| Formula | Space group | Theory | Elastic modulus c11 [GPa] |
|---|---|---|---|
| AlNi6Pt2 | C2/m | ML-DFT-r2SCAN | 326 |